Output of a DFT surrogate (not simulated directly):

Q: What does ML-G0W0 with spin-orbit coupling give for Be₂Zr₃Sc₂S [P4̄m2, no. 115]?
A: The predicted band gap E_g is 0.7 eV.

Q: What does ML-r2SCAN+rVV10 with HSE06 band edges give for the point defect F_Te in BiGaTe [Cm, no. 8] (in the growth environment that most promotes this defect) (remark: further charges may be stable)?
A: The formation energy for E_F in the middle of the band gap is 1.5 eV.